At the ML-DFT (r2SCAN) level, NaIn2TaO6 (P21/c) shows a frequency of the highest polar LO mode of 767 cm-1. According to ML-DFT (r2SCAN), Ac3YSc4O12 (Pm) has a frequency of the highest polar LO mode of 680 cm-1. At the ML-r2SCAN and HSE06 level, Ca12Mg6OsO19 (Pnma) shows a frequency of the highest polar LO mode of 647 cm-1. According to ML-r2SCAN+rVV10 and r2SCAN, BaZn2P2 (P-3m1) has a frequency of the highest polar LO mode of 310 cm-1. According to ML-r2SCAN+U and HSE06, MnSnTeO6 (P321) has a frequency of the highest polar LO mode of 755 cm-1. According to ML-r2SCAN and HSE06, Gd2Si2O7 (P1) has a frequency of the highest polar LO mode of 1106 cm-1. At the ML-DFT (r2SCAN) level, Li2TcF6 (P42/mnm) shows a frequency of the highest polar LO mode of 668 cm-1. At the ML-r2SCAN+U and HSE06 level, YCoW2O8 (P-1) shows a frequency of the highest polar LO mode of 894 cm-1. According to ML-r2SCAN+U and HSE06, ScMnCrF6 (C2) has a frequency of the highest polar LO mode of 588 cm-1. According to ML-r2SCAN and r2SCAN+rVV10, HfNS (P-3m1) has a frequency of the highest polar LO mode of 802 cm-1. At the ML-r2SCAN and r2SCAN+rVV10 level, Rb3PS3 (P213) shows a frequency of the highest polar LO mode of 482 cm-1. According to ML-DFT (r2SCAN), KSbF6 (R-3) has a frequency of the highest polar LO mode of 683 cm-1. At the ML-r2SCAN+U and HSE06 level, potassium cobalt fluoride (Pm-3m) shows a frequency of the highest polar LO mode of 523 cm-1. At the ML-r2SCAN+rVV10 and HSE06 level, C8H8Br2CoN2Ga2 (C2/c) shows a frequency of the highest polar LO mode of 3175 cm-1. According to ML-DFT (r2SCAN), Y11N3O24 (P1) has a frequency of the highest polar LO mode of 1380 cm-1. According to ML-r2SCAN and HSE06, FrSbO6 (I4cm) has a frequency of the highest polar LO mode of 1040 cm-1. According to ML-r2SCAN+U and HSE06, SrCo2Ta2O8 (R-3) has a frequency of the highest polar LO mode of 887 cm-1. According to ML-DFT (r2SCAN), YMgB3O7 (Cmme) has a frequency of the highest polar LO mode of 1324 cm-1. At the ML-r2SCAN+rVV10 and r2SCAN level, ordered Mg0.375Zn0.375Cd0.125Hg0.125S (I-42m) shows a frequency of the highest polar LO mode of 400 cm-1. According to ML-DFT (r2SCAN), Ba3V4Se13 (C2/c) has a frequency of the highest polar LO mode of 381 cm-1. At the ML-DFT (r2SCAN) level, Bi6SeS12 (R-3) shows a frequency of the highest polar LO mode of 348 cm-1. At the ML-DFT (r2SCAN) level, InNb3S9 (P21) shows a frequency of the highest polar LO mode of 467 cm-1. At the ML-r2SCAN+rVV10 and r2SCAN level, ordered Sr0.5Ca0.5GeP2 (I-42d) shows a frequency of the highest polar LO mode of 402 cm-1. According to ML-r2SCAN and HSE06, Sr2Mn2OS2Cl2 (I4/mmm) has a frequency of the highest polar LO mode of 522 cm-1.